The ML-estimated elastic constant C11 of PtF takes the value 110 GPa.